formula	functional	n-type Schottky barrier [eV]
film of Cu(001) on TiO2-terminated BaTiO$_{3}$(001)	ML-r²SCAN+rVV10 with HSE06 band edges	-0.03
film of V(110) on HfSiO$_{4}$(101)	ML-r²SCAN+rVV10 with HSE06 band edges	2.61
film of Os(0001) on 4H-structured SiC(10−10)	ML-r²SCAN+rVV10 with HSE06 band edges	1.83
film of Ir(001) on Li$_{2}$SiO$_{3}$(100)	ML-r²SCAN+rVV10 with HSE06 band edges	3.63
film of V(110) on KBr(001)	ML-r²SCAN+rVV10 with HSE06 band edges	1.10
film of TiN(001) on Al-terminated LiAlO$_{2}$(101)	ML-r²SCAN+rVV10 with HSE06 band edges	2.11
film of Al(001) on BaF$_{2}$(110)	ML-r²SCAN+rVV10 with HSE06 band edges	2.78
film of CuPd(110) on PbF$_{2}$(111)	ML-r²SCAN+rVV10 with HSE06 band edges	2.65
film of Pt(111) on CaTiO$_{3}$(001)	ML-r²SCAN+rVV10 with HSE06 band edges	0.84
Pt3Sn(111) on Hf-ended SrHfO3(101) (orthorhombic perovskite structure)	ML-r²SCAN+rVV10 with HSE06 band edges	3.24
film of Fe(110) on LaInO$_{3}$(001)	ML-r²SCAN+rVV10 with HSE06 band edges	1.04
film of Os(0001) on CdF$_{2}$(111)	ML-r²SCAN+rVV10 with HSE06 band edges	0.74
film of Au(001) on TiO2-terminated SrTiO$_{3}$(001)	ML-r²SCAN+rVV10 with HSE06 band edges	0.68
film of Pd(001) on ZrO2-terminated BaZrO$_{3}$(001)	ML-r²SCAN+rVV10 with HSE06 band edges	2.29
film of Tl(0001) on layered boron nitride-structured BN(0001)	ML-r²SCAN+rVV10 with HSE06 band edges	2.32
Ag(111) on PbWO4(101) (scheelite structure)	ML-r²SCAN+rVV10 with HSE06 band edges	1.95
film of Ba(110) on CaF$_{2}$(110)	ML-r²SCAN+rVV10 with HSE06 band edges	1.69
film of TiN(001) on LiCl(110)	ML-r²SCAN+rVV10 with HSE06 band edges	2.65
film of Os(0001) on CaMoO$_{4}$(001)	ML-r²SCAN+rVV10 with HSE06 band edges	0.90
film of Ni(001) on CdF$_{2}$(110)	ML-r²SCAN+rVV10 with HSE06 band edges	0.55
film of CuPd(110) on CaTiO$_{3}$(001)	ML-r²SCAN+rVV10 with HSE06 band edges	0.56
film of Pt$_{3}$Sn(111) on corundum-structured Al$_{2}$O$_{3}$(11−20)	ML-r²SCAN+rVV10 with HSE06 band edges	3.69
film of Ta(110) on GaN(10−10)	ML-r²SCAN+rVV10 with HSE06 band edges	0.99
film of CuPd(110) on CaF$_{2}$(111)	ML-r²SCAN+rVV10 with HSE06 band edges	4.21